| crystal | method | remark | electron injection barrier [eV] |
|---|---|---|---|
| LaSn3/AlGaN2(0001) Schottky junction | ML-r²SCAN with HSE06 band edges | this method failed a lab check | 1.63 |
| Gd3Si5 on α-Ga2O3(0001) | ML-r²SCAN with HSE06 band edges | this method failed a lab check; 4f levels left out | 0.11 |
| Y3Au2/α-Ga2O3(0001) Schottky junction | ML-r²SCAN with HSE06 band edges | this method failed a lab check | 0.00 |
| WN/Si(001) Schottky junction | ML-r²SCAN with HSE06 band edges | this method failed a lab check | 0.39 |